Predictions of a model fitted to DFT (not first-principles results):

With ML-r²SCAN with HSE06 band edges, we obtain for sulfur substituting for nitrogen in hexagonal calcium gallium nitride Ca₆GaN₅ (P6₃/mcm) (remark: further charges may be stable) a donor level (+1/0) below Ec of 0.04 eV.

Calculations on W on Ta's site in BiTaO4 (P2/c) with ML-r²SCAN with HSE06 band edges (remark: further charges may be stable) yield a donor level (+1/0) below Ec of 1.05 eV.

Calculations on chromium substituting for arsenic in cubic ordered GaAs₀.₇₅P₀.₂₅ (P4̄3m) with ML-HSE06 (remark: further charges may be stable) yield a donor level (+1/0) below Ec of 1.62 eV.

Calculations on a nitrogen self-interstitial in cubic B₇GaN₈ (F4̄3m) with ML-r²SCAN+rVV10 with HSE06 band edges (remark: further charges may be stable) yield a donor level (+1/0) below Ec of 3.76 eV.

With ML-r²SCAN with HSE06 band edges, we obtain for an yttrium interstitial in orthorhombic rubidium magnesium hydride Rb₂MgH₄ (Pnma) (remark: further charges may be stable) a donor level (+1/0) below Ec of 1.31 eV.

Calculations on tin substituting for tungsten in tetragonal lithium tungsten nitride Li₃W₂N₅ (I4₁) with ML-r²SCAN with HSE06 band edges (remark: further charges may be stable) yield a donor level (+1/0) below Ec of 2.07 eV.

Calculations on tin substituting for indium in cubic ordered In₀.₇₅Al₀.₂₅As (P4̄3m) with ML-r²SCAN+rVV10 with HSE06 band edges (remark: further charges may be stable) yield a donor level (+1/0) below Ec of 0.01 eV.

With ML-r²SCAN with HSE06 band edges, we obtain for zirconium substituting for yttrium in orthorhombic yttrium tungstate (Y₂W₃O₁₂) (Pbcn) (remark: further charges may be stable) a donor level (+1/0) below Ec of 1.05 eV.

With ML-DD-RSH-CAM, we obtain for a hydrogen interstitial in tetragonal aluminum tantalate (AlTaO₄) (I4₁md) (remark: further charges may be stable) a donor level (+1/0) below Ec of 0.97 eV.

With ML-r²SCAN with HSE06 band edges, we obtain for a vacant tin site in orthorhombic barium tin oxide BaSn₄O₉ (Pmmn) (remark: further charges may be stable) a donor level (+1/0) below Ec of 2.03 eV.

With ML-r²SCAN+rVV10 with HSE06 band edges, we obtain for oxygen substituting for sulfur in rhombohedral tin disulfide (SnS₂) (R3̄m) (remark: further charges may be stable) a donor level (+1/0) below Ec of 2.13 eV.

Calculations on antisite arsenic on the indium sublattice in cubic indium arsenide (InAs) (F4̄3m) with ML-r²SCAN with HSE06 band edges (remark: further charges may be stable) yield a donor level (+1/0) below Ec of 0.00 eV.

With ML-r²SCAN+rVV10 with HSE06 band edges, we obtain for As on Ge's site in CuInGeTe4 (I-4) (remark: further charges may be stable) a donor level (+1/0) below Ec of 0.56 eV.

With ML-r²SCAN with HSE06 band edges, we obtain for interstitial H in CaMn2Se6O15 (P1) (remark: further charges may be stable) a donor level (+1/0) below Ec of 1.26 eV.

Calculations on lanthanum substituting for strontium in monoclinic Sr₂AlGeP (P2₁/m) with ML-r²SCAN+rVV10 with HSE06 band edges (remark: further charges may be stable) yield a donor level (+1/0) below Ec of 0.03 eV.

Calculations on a phosphorus self-interstitial in rhombohedral GaBP₂ (R3m) with ML-r²SCAN with HSE06 band edges (remark: further charges may be stable) yield a donor level (+1/0) below Ec of 1.12 eV.

With ML-r²SCAN with HSE06 band edges, we obtain for a vacant arsenic site in monoclinic ordered MgGeAs₀.₅P₁.₅ (C2) (remark: further charges may be stable) a donor level (+1/0) below Ec of 1.45 eV.

With ML-HSE06, we obtain for oxygen substituting for arsenic in monoclinic Ge₂SiAs₃ (C2/m) (remark: further charges may be stable) a donor level (+1/0) below Ec of 0.84 eV.

With ML-HSE06, we obtain for F on O's site in GeSiO4 (P3121) (remark: further charges may be stable) a donor level (+1/0) below Ec of 2.13 eV.

With ML-HSE06, we obtain for samarium substituting for barium in trigonal Ba-Mg-Bi compound BaMg₂Bi₂ (P3̄m1) (remark: further charges may be stable; 4f levels left out) a donor level (+1/0) below Ec of 0.01 eV.

With ML-r²SCAN with HSE06 band edges, we obtain for an oxygen self-interstitial in tetragonal Ba₂OS (I4̄2d) (remark: further charges may be stable) a donor level (+1/0) below Ec of 2.90 eV.

Calculations on interstitial H in NaAu(IO3)4 (P1) with ML-HSE06 (remark: further charges may be stable) yield a donor level (+1/0) below Ec of 1.08 eV.

Calculations on fluorine substituting for tellurium in triclinic Sr₃Hg₂Te₃S₁₁ (P1̄) with ML-r²SCAN+rVV10 with HSE06 band edges (remark: further charges may be stable) yield a donor level (+1/0) below Ec of 1.58 eV.

With ML-DD-RSH-CAM, we obtain for selenium substituting for nitrogen in cubic strontium nitride fluoride (Sr₂NF) (Fd3̄m) (remark: further charges may be stable) a donor level (+1/0) below Ec of 0.27 eV.

With ML-HSE06, we obtain for barium substituting for rubidium in triclinic Rb₃LaVPO₈ (P1̄) (remark: further charges may be stable) a donor level (+1/0) below Ec of 1.33 eV.

Calculations on Sb on Ge's site in Mg2Ge (Fm-3m) with ML-HSE06 (remark: further charges may be stable) yield a donor level (+1/0) below Ec of 0.00 eV.

Calculations on C on N's site in Sr5Ge2N6 (C2/c) with ML-r²SCAN with HSE06 band edges (remark: further charges may be stable) yield a donor level (+1/0) below Ec of 2.22 eV.

With ML-HSE06, we obtain for cerium substituting for magnesium in orthorhombic potassium magnesium telluride K₂MgTe₂ (Ibam) (remark: further charges may be stable) a donor level (+1/0) below Ec of 0.73 eV.

Calculations on antisite gallium on the calcium sublattice in orthorhombic calcium selenogallate (CaGa₂Se₄) (Fddd) with ML-r²SCAN with HSE06 band edges (remark: further charges may be stable) yield a donor level (+1/0) below Ec of 2.08 eV.

Calculations on sulfur substituting for phosphorus in orthorhombic cesium phosphide CsP (P2₁2₁2₁) with ML-r²SCAN with HSE06 band edges (remark: further charges may be stable) yield a donor level (+1/0) below Ec of 0.85 eV.

Calculations on scandium substituting for sulfur in monoclinic ZnP₂S₆ (C2/c) with ML-HSE06 (remark: further charges may be stable) yield a donor level (+1/0) below Ec of 1.67 eV.

Calculations on Zn on Ag's site in AgZn3InTe5 (P1) with ML-HSE06 (remark: further charges may be stable) yield a donor level (+1/0) below Ec of 0.04 eV.